compound & symmetry & functional & shear modulus [GPa] \\
\hline
TlAg12Ga5B6O24 & C2 & ML-r²SCAN & 31.7 \\
BaLa2Ir4 & Immm & ML-r²SCAN & 27.4 \\
Zr3Ti3Mo4O24 & P2/m & ML-r²SCAN+rVV10 & 35.7 \\
Cd5Ga14Sb12P2S5 & P-1 & ML-r²SCAN+rVV10 & 28.6 \\
ScCu4P2 & R-3m & ML-r²SCAN & 41.9 \\
Ra8Sr3CuNiGe7O36 & P-1 & ML-r²SCAN+U & 27.3 \\
Ir5B4 & P6_3/mmc & ML-r²SCAN & 99 \\
Zn4Cu4Bi2O11 & I4cm & ML-r²SCAN+U & 32.9 \\
HoSc15O24 & R-3 & ML-r²SCAN & 86 \\
Ag13Ca2SnS16 & Cm & ML-r²SCAN & 12.8 \\
Y2Mg4Ge3Te9S & P2_1/m & ML-r²SCAN+rVV10 & 28.2 \\
BaMg11Ag & C2/m & ML-r²SCAN & 22.1 \\
TmRhZn & Pnma & ML-r²SCAN & 33.6 \\
LiAgGa2S4 & Pc & ML-r²SCAN & 22.3 \\
ZrTa2AlC2 & P63/mmc & ML-r²SCAN & 148 \\
NbWCr2 & Fm-3m & ML-r²SCAN & 98 \\